Surrogate-model predictions for possibly hypothetical materials

compound, space group, functional, in-plane (ab) hole effective mass [m_e]
AgZn2InSe4, "I-42m, no. 121", ML-r²SCAN, 0.73
Rb3Sc3PuS8, "R-3m, no. 166", ML-r²SCAN+rVV10, 1.05
TlNaSeS, "P3m1, no. 156", ML-r²SCAN+rVV10, 1.16
Ca7Cu3H9N6, "R-3m, no. 166", ML-r²SCAN, 1.63
ordered GaSb0.5As0.5, "P-4m2, no. 115", ML-r²SCAN+rVV10, 0.258
P4RbNaSb2, "P-6m2, no. 187", ML-r²SCAN+rVV10, 0.67
SrMg2Zr2O7, "I4/mmm, no. 139", ML-r²SCAN, 1.81
Ca(BF4)2, "I41/acd, no. 142", ML-r²SCAN, 14.6
Li2AlScSe4, "P-3m1, no. 164", ML-r²SCAN+rVV10, 0.57
K3Tl2Br9, R-3c, ML-r²SCAN+rVV10, 2.31
Ca2CuF6, I4/mmm, ML-r²SCAN, 2.71
Ra2HfSe2S2, "I4/mmm, no. 139", ML-r²SCAN+rVV10, 1.35
Y2Cd2O2SiS, "P4mm, no. 99", ML-r²SCAN, 0.35
ordered Sr0.5Ca0.5Se, "R-3m, no. 166", ML-r²SCAN+rVV10, 0.81
FrKPbCl6, "P312, no. 149", ML-r²SCAN+rVV10, 15.8
Co3Y4O6I6, R3, ML-r²SCAN+U, 2.48
Ge7Bi2SO16, "I4/mmm, no. 139", ML-r²SCAN, 3.4
K4Ca3H10, I4/mmm, ML-r²SCAN, 3.3
YHg3P3, "P63/m, no. 176", ML-r²SCAN, 0.70
Mg3Nb6Si4O26, "P-62m, no. 189", ML-r²SCAN, 12.9
RaOsV2O8, P-3, ML-r²SCAN, 5.4
Cs9Lu3Ge2P6O26, P-3m1, ML-r²SCAN, 6.7
Cs3KSn6S5, "P31m, no. 157", ML-r²SCAN+rVV10, 1.56
N24H20BRb, "I-42m, no. 121", ML-r²SCAN+rVV10, 20.2